Surrogate-model predictions

hafnon (HfSiO4), N_i–Nb_Si pair / estimated HSE / complex binding energy (Nb_Si^{+1} + N_i^{+2} ⇌ (Nb_Si–N_i)^{+3}, > 0 is attractive) -0.54 eV
θ-Al2O3 (C2/m), Ba on Al's site next to Mg on Al's site / surrogate HSE / complex binding energy (Ba_Al^{+1} + Mg_Al^{-1} ⇌ (Ba_Al–Mg_Al)^{0}, > 0 is attractive) 0.91 eV
Si, Sn_Si–Au_Si pair / ML-predicted HSE / complex binding energy (Au_Si^{-1} + Sn_Si^{0} ⇌ (Au_Si–Sn_Si)^{-1}, > 0 is attractive) 0.23 eV
wurtzite AlN (P63mc), interstitial Cr next to interstitial Mn / ML-predicted HSE / complex binding energy (neutral defects, > 0 is attractive) 1.02 eV
cubic scandium sesquioxide, pair made of Na at the Sc position and Be at the Sc position / ML-estimated HSE / complex binding energy (Be_Sc^{0} + Na_Sc^{-2} ⇌ (Be_Sc–Na_Sc)^{-2}, > 0 is attractive) 0.63 eV
4H-SiC, K_i–F_C pair / surrogate HSE / complex binding energy (F_C^{-1} + K_i^{+1} ⇌ (F_C–K_i)^{0}, > 0 is attractive) 1.92 eV
A-La2O3, Ge_La–As_La pair / ML-HSE / complex binding energy (As_La^{-2} + Ge_La^{-1} ⇌ (As_La–Ge_La)^{-3}, > 0 is attractive) 0.62 eV
zircon (ZrSiO4), W_Zr–Mg_Zr pair / estimated HSE / complex binding energy (Mg_Zr^{-2} + W_Zr^{+2} ⇌ (Mg_Zr–W_Zr)^{0}, > 0 is attractive) 1.3 eV
GaN, Sc_Ga–I_N pair / ML-predicted HSE / complex binding energy (neutral defects, > 0 is attractive) 0.28 eV
zinc-blende GaAs (F-43m), Hf on Ga's site next to interstitial Li / ML-estimated HSE / complex binding energy (n-type limit, EF = Ec, > 0 is attractive) -0.01 eV
low quartz (SiO2), As_O–Al_Si pair / ML-HSE / complex binding energy (Al_Si^{-1} + As_O^{0} ⇌ (Al_Si–As_O)^{-1}, > 0 is attractive) 0.22 eV
zinc-blende BAs, Hf_B–Ga_B pair / ML-estimated HSE / complex binding energy (n-type limit, EF = Ec, > 0 is attractive) -0.06 eV
zinc-blende CdTe (F-43m), P on Te's site next to interstitial Cu / estimated HSE / complex binding energy (EF = Ev + Eg/2, > 0 is attractive) 0.61 eV
2H-WSe2, N_Se–C_W pair / ML-predicted HSE / complex binding energy (C_W^{0} + N_Se^{0} ⇌ (C_W–N_Se)^{0}, > 0 is attractive) -0.21 eV
wurtzite ZnO (P63mc), Sn on Zn's site next to interstitial K / surrogate HSE / complex binding energy (Sn_Zn^{+2} + K_i^{+1} ⇌ (Sn_Zn–K_i)^{+3}, > 0 is attractive) -0.93 eV
monoclinic HfO2, Co_i–Zr_Hf pair / surrogate HSE / complex binding energy (Fermi level at the host's own trapped hole's level, > 0 is attractive) 0.07 eV